## non-crystalline W₃₈Se₆₂ (at.%)
ML-r2SCAN with HSE06's shift results
remark: a learned potential made the glass; this method failed a lab check
predicted Tauc gap: 2.0 eV

## non-crystalline In₄₈Sb₁₂Te₁₆Se₂₄ (at.%)
ML-r2SCAN with HSE06's shift results
remark: a learned potential made the glass; this method failed a lab check
predicted Tauc gap: 0.4 eV

## non-crystalline Si₃₀Te₃₇Se₃₃ (at.%)
ML-r2SCAN with HSE06's shift results
remark: a learned potential made the glass; this method failed a lab check
predicted Tauc gap: 1.5 eV

## amorphous Ti74Ge26 oxide
ML-r2SCAN with HSE06's shift results
remark: a learned potential made the glass; this method failed a lab check
predicted Tauc gap: 4.2 eV

## amorphous Cu54Sr29B11Y6 oxide
ML-r2SCAN with HSE06's shift results
remark: a learned potential made the glass; this method failed a lab check
predicted Tauc gap: 3.6 eV

## non-crystalline Al₂O₃–SiO₂–HfO₂ (65.3 mol% Al₂O₃, 18.2 mol% SiO₂, 16.5 mol% HfO₂)
ML-r2SCAN with HSE06's shift results
remark: a learned potential made the glass; this method failed a lab check
predicted Tauc gap: 6.0 eV

## non-crystalline (SiO₂)₀.₅₇₁(B₂O₃)₀.₁₄₃(MgO)₀.₂₈₆
ML-r2SCAN with HSE06's shift results
remark: a learned potential made the glass; this method failed a lab check
predicted Tauc gap: 6.7 eV

## non-crystalline (SnO₂)₀.₇₃₄(Al₂O₃)₀.₂₆₆
ML-r2SCAN with HSE06's shift results
remark: a learned potential made the glass; this method failed a lab check
predicted Tauc gap: 2.9 eV